These calculated values have been blurred a little, so none is exact

crystal & case & functional & pairing energy for C$_{\mathrm{O}}$[-2] + Zr$_{\mathrm{Hf}}$[0] → (C$_{\mathrm{O}}$–Zr$_{\mathrm{Hf}}$)[-2] (> 0 is attractive) [eV] \\
\hline
baddeleyite-type HfO$_{2}$ & carbon–zirconium defect pair (C$_{\mathrm{O}}$–Zr$_{\mathrm{Hf}}$) & approximate HSE06 & -0.3 \\